Rough figures, taken from calculations and perturbed at random

Ge on the Si site paired with substitutional S on the O sublattice in α-quartz SiO2 [P3221] was studied in approximate HSE06, where its defect-pair binding energy for Ge_Si(-1) + S_O(0) → Ge_Si–S_O(-1) equals 1.36 eV.

The In_Ga-V_As complex in zinc-blende GaAs was studied in approximate HSE06 (remark: v_As can rearrange into a lower defect), where its binding energy in the neutral charge state equals 0.09 eV.

A vacancy left by a missing B atom and substitutional C on the N site on neighbouring sites in cubic BN was studied in approximate HSE06 (remark: C_N–v_B can rearrange into a lower defect), where its energy lowering upon pairing, C_N(-1) + v_B(0) → C_N–v_B(-1) equals 1.41 eV.

Hf on La's site next to a vacancy of O in hexagonal La2O3 was studied in approximate HSE06 (remark: a level of v_O(-1) may be missing), where its fixed-charge binding energy (q = -2) equals 0.22 eV.

Within approximate HSE06, the nearest-neighbour pair of the In_Sn substitutional defect and the N-on-O substitution in α-SnO [P4/nmm] is found to have a fixed-charge binding energy for In_Sn(-1) + N_O(-1) → In_Sn–N_O(-2) of -0.51 eV.

La on Hf's site next to Ta on Hf's site in HfZrO4 [Pc] (an ordered alloy) was studied in approximate HSE06, where its reaction energy gain for La_Hf(-1) + Ta_Hf(0) → La_Hf–Ta_Hf(-1) equals 0.36 eV.

Pt on Si's site next to Zn on Si's site in silicon was studied in approximate HSE06, where its binding energy evaluated at the valence band's top equals 1.43 eV.

The 1NN complex of the F-on-N substitution with the Ga vacancy in wurtzite GaN was studied in approximate HSE06, where its binding energy of the +2 complex equals 2.37 eV.

The Ta_Hf substitutional defect immediately neighbouring Sc at a site normally held by Hf in HfO2 [Pca21] was studied in approximate HSE06 (remark: some electrons of Sc_Hf–Ta_Hf(-4) may be the host's own; some electrons of Ta_Hf(-3) may be the host's own), where its binding energy for Sc_Hf(-1) + Ta_Hf(-3) → Sc_Hf–Ta_Hf(-4) equals -0.95 eV.

Within approximate HSE06, fluorine substituting for oxygen paired with hafnium on the aluminum site in alpha-Al2O3 (remark: some electrons of F_O–Hf_Al(-3) may be the host's own; some electrons of Hf_Al(-2) may be the host's own) is found to have a complex binding energy for total charge -3 of 2.67 eV.

A single Cu atom replacing Zn in the first coordination shell of a single In atom replacing Zn in wurtzite ZnO was studied in approximate HSE06, where its binding energy of the pair in charge state +1 equals -0.34 eV.

The Ga_Si-V_C complex in 4H-SiC [P63mc] was studied in approximate HSE06, where its binding energy (positive if they attract) (Fermi level at the conduction band's bottom) equals 0.21 eV.

Tungsten on the indium site paired with a V_In vacancy in bixbyite In2O3 was studied in approximate HSE06, where its energy released by the reaction W_In(+3) + v_In(-3) → W_In–v_In(0) equals 4.12 eV.

Sodium at a strontium site next to substitutional sodium on the strontium sublattice in tetragonal SrTiO3 was studied in approximate HSE06 (remark: sensitive to the host's soft mode; the perfect host can distort, which the reference lacks; the host may rearrange around Na_Sr–Na_Sr(0)), where its binding energy in the neutral charge state equals 0.73 eV.

Within approximate HSE06, the Cl_O-Y_Zr pair in monoclinic ZrO2 [P21/c] is found to have a complex binding energy, Cl_O(+1) + Y_Zr(-1) → Cl_O–Y_Zr(0) of 0.33 eV.

Within approximate HSE06, the Hf_Y substitutional defect and a vacancy left by a missing O atom side by side in bixbyite Y2O3 is found to have a binding energy, neutral complex from neutral partners of 0.04 eV.